Estimates from a network trained on simulations for known or invented materials.

orthorhombic CsRb2F3(031) [No. 71] was studied in ML-r2SCAN meta-GGA, where its E_vac − E_VBM equals 5.48 eV.

Within ML-r2SCAN+rVV10, orthorhombic Sr2Sn3Bi7As3Pd5 [No. 63] is found to have a bulk modulus of 71 GPa.